Crystal  Symmetry  Functional  Remark  Minimum lattice thermal conductivity [W/(m K)]
trigonal SrCoGe2RuRh  P-3m1  ML-r2SCAN  probably metallic, and in good metals electrons carry most of the heat  0.85
trigonal Fe2Co3Sn  P-3m1  ML-r2SCAN  probably metallic, and in good metals electrons carry most of the heat  1.28